formula  space group  system  method  remark  result
Pb(111)/MgSiN$_{2}$(100) stack  -  -  ML-r2SCAN+rVV10  this method failed a lab check  work of separation 1.0 J/m²
Al2Si3  Cmcm  (130) surface  ML-DFT (r2SCAN)  -  work function 4.4 eV
Al$_{3}$Ag$_{4}$Si$_{4}$  No. 71  -  ML-DFT (r2SCAN)  -  formation energy 0.2 eV/atom
Pt$_{3}$Ge(112) [I4/mcm]/ZnTe(110) [F-43m] interface  -  -  ML-r2SCAN+rVV10 with HSE06 band edges  this method failed a lab check  electron barrier 1.3 eV
BiAlO$_{2}$  No. 164  -  ML-optB86b-vdW  -  formation energy -2.2 eV/atom
Ta$_{2}$OTe$_{4}$Br$_{10}$  No. 2  -  ML-r2SCAN+rVV10  -  mean electron effective mass 1.8 m_e
non-crystalline B$_{13}$Sb$_{22}$Si$_{65}$  -  -  ML-r2SCAN+rVV10  a learned potential made the glass  Young's modulus 79 GPa
amorphous P25S75  -  -  ML-r2SCAN with HSE06's shift  a learned potential made the glass; this method failed a lab check  estimated Tauc gap 2.7 eV
RbUOBr$_{4}$  No. 12  -  ML-G0W0 with spin-orbit coupling  -  estimated band gap 3.7 eV
Zr$_{2}$GeCo$_{2}$  No. 115  -  ML-DFT (r2SCAN)  -  shear modulus 61 GPa
SrBiO$_{2}$Br  No. 63  Se$_\text{Br}$ center  ML-r2SCAN with HSE06 band edges  further charges may be stable  transition level above valence band (+1/0) 0.6 eV
Sr$_{2}$GeO$_{4}$  No. 227  (110) face  ML-DFT (r2SCAN)  -  ionization energy 4.2 eV
Hf$_{2}$Si on top of Cd$_{2}$SeTe(001)  -  -  ML-DFT (r2SCAN)  -  interface energy 0.3 J/m²
SnS  No. 62  V$_\text{Sn}$ migration, ion charge: 2, path: the easiest  ML-HSE06 on a learned potential's paths  -  migration barrier 0.8 eV
NbVGa$_{4}$Pd$_{2}$  No. 111  -  ML-DFT (r2SCAN)  -  shear modulus 59 GPa
interface between HfPb and a-HfO$_{2}$  -  -  ML-DFT (r2SCAN)  a learned potential made the glass; this method failed a lab check  effective work function 3.6 eV